Estimates, from a fitted model

Columns: ML-estimated volume per atom [Å³]; ML-estimated melting point [K]; ML-estimated coefficient of thermal conductivity [W m⁻¹ K⁻¹]
TlSr2YZn2O7: 14.04 1725 2.02
Zr0.2Ti0.8Se0.9: 18.02 1968 2.52
Mn3Zn2Te: 17.80 1284 6.9
Li14S2N8O: 10.23 1024 3.71
Li2Hg3Zr2Se8: 24.9 1087 0.64
Rb3V3Bi2Se12: 29.3 923 0.51
Pr9V26Sb12: 19.46 1753 3.89
NSn: 15.37 1250 32.0
AsH6AuC4N2F6: 11.90 386 1.30
Ba(AlC)2: 15.63 1947 8.7
C2ClO10: 15.48 239 2.47
Dy3Ni29Ge4B10: 10.94 1571 11.6
Sr2Ag2B10H2O19: 10.65 1042 1.73
Sc3CaN: 20.5 1674 4.27
CuIrF7: 13.66 545 2.54
CaSc2Si3O10: 11.67 1860 4.75